formula & symmetry & case & method & remark & result \\
\hline
LiIn3AlGeSb3 & Pmn2_1 & - & ML-HSE06 & - & electronic permittivity 13.6 \\
Sr2Al2O5 & Ima2 & Sr-site La, under the most favorable growth conditions for the defect & ML-r2SCAN with HSE06 band edges & further charges may be stable & formation energy with Fermi level in mid gap -1.02 eV \\
amorphous Ge19Se48Te33 & - & - & ML-r2SCAN+D3 & a learned potential made the glass & predicted gap without tail states 1.32 eV \\
Ba6La6CuAgSb4 & I4mm & (001) surface & an ML model of the study of adsorption in HSE06 (starting from r2SCAN+rVV10's structures) & - & adsorption energy of O by HSE06 -1.92 eV \\
ordered Si0.5Sn0.5O2 & Pmma & (1 0 0)-oriented surface & ML-r2SCAN & - & surface energy 1.02 J/m2 \\
Mo4B3 & C2/m & (0 0 1)-oriented surface & ML-RPBE & - & adsorption energy of H by RPBE -0.66 eV \\
Al0.875In0.125As/AlSb0.75As0.25 heterojunction on a (001) InP substrate & - & - & ML-HSE06 + spin-orbit coupling & this method failed a lab check & hole barrier from the first layer into the second -0.62 eV \\
body-centered tetragonal Pa(110)/rhombohedral La4Ti3O12(0001) interface & - & - & ML-r2SCAN+rVV10 with HSE06 band edges & this method failed a lab check & electron barrier 0.36 eV \\